Formula	Space group	System	Method	Remark	Result
LiHf3N4	P-3m1	(01-13) surface	ML-DFT-r2SCAN	-	work function Φ 2.68 eV
P	P63/mmc	dilute-limit Hf incorporation	ML-DFT-r2SCAN	-	solution enthalpy referenced to the pure solute element -0.45 eV
Gd2YGa3O9	C2	-	ML-DFT-r2SCAN	without LO-TO splitting	highest optical phonon frequency at Γ 723 1/cm
cubic C(110) with a monoclinic MnPS3(001) overlayer, lattice match 2	-	-	ML-r2SCAN+rVV10	this method failed a lab check	work per unit area to separate the interface into two free surfaces 0.34 J/m²
Ta2Se/1L PdSe2 junction	-	-	ML-r2SCAN+rVV10 with HSE06 band edges	this method failed a lab check	n-type SBH 0.60 eV
a-La0.42Al0.32Zr0.26Ox	-	-	ML-r2SCAN+rVV10	a learned potential made the glass	formation energy -3.59 eV atom⁻¹
P63/mmc Ru(10-10) on Fm-3m CaF2(111)	-	-	ML-r2SCAN+rVV10 with HSE06 band edges	this method failed a lab check	n-type SBH 3.58 eV
monolayer Sb2Te3 on As(0001)	-	-	ML-r2SCAN+rVV10 with HSE06 band edges	this method failed a lab check	n-type SBH -0.11 eV
SrMg11	I41/amd	-	ML-DFT-r2SCAN	-	electrical resistivity at 300 K 17.5 μΩ cm
C11H10O4	P-1	F on the O site (FO), in the growth that favours it most	ML-r2SCAN with HSE06 band edges	further charges may be stable	defect formation energy with EF halfway between the VBM and CBM 1.53 eV
monolayer TiS3 on W(111)	-	-	ML-r2SCAN+rVV10	-	energy per unit area to separate the interface into unrelaxed slabs 5.54 J/m²
La3Mg3Cu3Bi4Sb2	I-43d	-	ML-DFT-r2SCAN	-	hole effective mass 0.51 m₀